Machine-learning estimates, not calculations

Q: What does ML-estimated HSE06 give for Mn on Zr's site next to Sc on Zr's site in monoclinic ZrO2 (P21/c)?
A: The binding energy at E_F = the conduction band's bottom is -0.36 eV.

Q: What does ML-HSE06 give for the Ba_Hf-V_Hf pair in monoclinic HfO2?
A: The binding energy in the neutral charge state is 2.66 eV.

Task: estimate the ML-estimated HSE06 result for the F_i-O_i pair in sapphire (Al2O3) (remark: shallow levels aren't counted).
Answer: CBM-referenced depth of ε(0/-1) 6.04 eV

Q: What does ML-estimated HSE06 give for the 1NN complex of a vacancy on the Si sublattice with a single P atom replacing C in 4H-SiC?
A: The energy gain upon P_C(+1) + v_Si(-1) → P_C–v_Si(0) is 2.44 eV.

Q: What does ML-estimated HSE06 give for the S_Si substitutional defect adjacent to Lu on the Si sublattice in diamond cubic Si (remark: shallow levels aren't counted)?
A: The E(+1/0) − E_VBM is 0.93 eV.

Task: estimate the surrogate HSE06 result for Be on La's site next to Hf on La's site in rhombohedral LaAlO3.
Answer: pair binding energy at total charge +3 0.14 eV

Q: What does ML-predicted HSE06 give for Mo atom at an interstitial site in charge state +1 in wurtzite GaN?
A: The rate-limiting migration barrier is 1.46 eV.

Task: estimate the ML-predicted HSE06 result for a Sn atom occupying a Ti site beside substitutional Mn on the Ti sublattice in anatase TiO2 (I41/amd).
Answer: E_B (neutral) 0.01 eV